Estimates, from a fitted model

# ML-estimated bandgap [eV]; ML-estimated heat of formation [eV/atom]; ML-estimated low-frequency dielectric constant; ML-estimated characteristic Debye temperature [kelvin]; ML-estimated bulk modulus [GPa]
GeSe1.6Te0.4 | 1.60 -0.29 10 169 19.8
Sr4PdO6 | 2.01 -2.5 13 398 112
CeNaSe2 (I41md) | 2.21 -2.0 13 226 40.8
Rb2Co(MnO3)2 (R-3m) | 1.63 -1.9 9 331 66
MgSc1.8Yb0.2Se4 | 2.20 -1.8 14 253 65
BaSiSe3 | 2.83 -1.4 11 187 28.1
Ho2VFeO4.5S1.5 | 0.94 -2.7 20 353 130
Te0.84WSe1.16 | 1.21 -0.40 14 194 45.9